Estimates from a network trained on simulations (not calculations).

- cubic ZrB12(100)/CdIn2Se4(100) (I-4) interface: ML-r²SCAN+rVV10 with HSE06 band edges (remark: this method failed a lab check) electron barrier 0.38 eV
- P6/mmm LaCu2(10-11) on P-3m1 CaMg2Sb2(0001): ML-r²SCAN+rVV10 with HSE06 band edges (remark: this method failed a lab check) electron barrier 0.43 eV
- cubic ScAl3(100)/tetragonal CdSnP2(110) interface: ML-r²SCAN+rVV10 with HSE06 band edges (remark: this method failed a lab check) electron barrier 0.24 eV
- FeB-type TiB(101)/orthorhombic BeSiN2(010) interface: ML-r²SCAN+rVV10 with HSE06 band edges (remark: this method failed a lab check) electron barrier 3.04 eV
- hexagonal WN(10-10)/orthorhombic BaCeO3(010) interface: ML-r²SCAN+rVV10 with HSE06 band edges (remark: this method failed a lab check) electron barrier 1.08 eV
- hexagonal MgB2(10-10)/cubic spinel ZnAl2S4(111) interface: ML-r²SCAN+rVV10 with HSE06 band edges (remark: this method failed a lab check) electron barrier 0.95 eV
- P6/mmm TiB2(10-11) on Fd-3m Mg2GeO4(111): ML-r²SCAN+rVV10 with HSE06 band edges (remark: this method failed a lab check) electron barrier 1.12 eV
- hexagonal MnSb(10-10)/rhombohedral KPrTe2(10-14) interface: ML-r²SCAN+rVV10 with HSE06 band edges (remark: this method failed a lab check; 4f levels left out) electron barrier 0.72 eV
- Pm-3m RuAl(100) on I-42m NiSi3P4(102): ML-r²SCAN+rVV10 with HSE06 band edges (remark: this method failed a lab check) electron barrier 0.48 eV
- P63/mcm Ti5Si3(0001) on I-42d AgInS2(101): ML-r²SCAN+rVV10 with HSE06 band edges (remark: this method failed a lab check) electron barrier 0.06 eV
- cubic YP(100)/cubic ZnSe(100) interface: ML-r²SCAN+rVV10 with HSE06 band edges (remark: this method failed a lab check) electron barrier 1.47 eV
- cubic ScSb(100)/monoclinic ZrO2(110) interface: ML-r²SCAN+rVV10 with HSE06 band edges (remark: this method failed a lab check) electron barrier 1.10 eV
- tetragonal TaP(001)/orthorhombic GeAsSe(001) interface: ML-r²SCAN+rVV10 with HSE06 band edges (remark: this method failed a lab check) electron barrier 1.28 eV
- body-centered cubic Mo(110)/cubic MgSe(100) interface: ML-r²SCAN+rVV10 with HSE06 band edges (remark: this method failed a lab check) electron barrier -0.10 eV
- cubic ScAl3(110)/cubic CaS(100) interface: ML-r²SCAN+rVV10 with HSE06 band edges (remark: this method failed a lab check) electron barrier 0.58 eV
- cubic ZrRu(100)/hexagonal PbI2(0001) [4H polytype] interface: ML-r²SCAN+rVV10 with HSE06 band edges (remark: this method failed a lab check) electron barrier 0.53 eV
- hexagonal NbAu2(11-20)/TiO2(112) (I4_1/amd) interface: ML-r²SCAN+rVV10 with HSE06 band edges (remark: this method failed a lab check) electron barrier 0.29 eV
- Pbcn Mo2C(010) on I4/mmm Bi2O2Te(101), fit 3: ML-r²SCAN+rVV10 with HSE06 band edges (remark: this method failed a lab check) electron barrier -0.58 eV
- orthorhombic RuB2(110)/cubic SrO(100) interface: ML-r²SCAN+rVV10 with HSE06 band edges (remark: this method failed a lab check) electron barrier 2.83 eV
- orthorhombic PtSi(101)/monoclinic MgGeO3(110) interface: ML-r²SCAN+rVV10 with HSE06 band edges (remark: this method failed a lab check) electron barrier 0.74 eV
- body-centered cubic W(100)/distorted antiperovskite Ca3AsN(100) interface: ML-r²SCAN+rVV10 with HSE06 band edges (remark: this method failed a lab check) electron barrier 0.53 eV
- 3C-Ag(111)/cubic SrF2(111) interface: ML-r²SCAN+rVV10 with HSE06 band edges (remark: this method failed a lab check) electron barrier 3.46 eV
- Pbcn Mo2C(010) on I4/mmm Ba3In2O6(001): ML-r²SCAN+rVV10 with HSE06 band edges (remark: this method failed a lab check) electron barrier -0.41 eV
- tetragonal Hf5Te4(110)/orthorhombic SrHfO3(010) interface: ML-r²SCAN+rVV10 with HSE06 band edges (remark: this method failed a lab check) electron barrier 1.33 eV
- cubic LaH2(111)/rhombohedral KErS2(10-14) interface, lattice match 2: ML-r²SCAN+rVV10 with HSE06 band edges (remark: this method failed a lab check; 4f levels left out) electron barrier 0.31 eV
- Fm-3m Ag(110) on R3m InSe(0001): ML-r²SCAN+rVV10 with HSE06 band edges (remark: this method failed a lab check) electron barrier -0.28 eV
- hexagonal MoP(10-11)/cubic AlAs(110) interface: ML-r²SCAN+rVV10 with HSE06 band edges (remark: this method failed a lab check) electron barrier 0.87 eV
- antifluorite Rh2P(111)/tetragonal LiOH(001) interface: ML-r²SCAN+rVV10 with HSE06 band edges (remark: this method failed a lab check) electron barrier 2.59 eV
- TiSi2(010) (Cmcm)/GaSe(0001) (P6_3/mmc) interface: ML-r²SCAN+rVV10 with HSE06 band edges (remark: this method failed a lab check) electron barrier 0.31 eV
- B1 NdS(100)/orthorhombic PdSe2(001) interface: ML-r²SCAN+rVV10 with HSE06 band edges (remark: this method failed a lab check; 4f levels left out) electron barrier 0.27 eV
- Pm-3m ScPd3(100) on Fm-3m HgF2(111), fit 3: ML-r²SCAN+rVV10 with HSE06 band edges (remark: this method failed a lab check) electron barrier -0.28 eV
- cubic TiN(100)/tetragonal Ba2HfS4(001) interface: ML-r²SCAN+rVV10 with HSE06 band edges (remark: this method failed a lab check) electron barrier -0.51 eV